Machine-learning estimates, not calculations

According to surrogate r2SCAN+rVV10, Fd-3m LiGa(111) on Fd-3m Si(100) (remark: this method failed a lab check: work of separation) has an interfacial work of separation of 1.7 J m⁻².
At the surrogate r2SCAN+rVV10 level, P63/mmc Mo2GaC(0001) on P21/c Co2Al9(011) shows an interfacial work of separation of 4.32 J m⁻².